Estimated by a model fitted to DFT

ML-HSE06 predicts that the nearest-neighbour pair of one Be atom in place of a host Hf atom and Te occupying one O site in monoclinic HfO2 (P21/c) has a fixed-charge binding energy (q = +2) of 5.52 eV.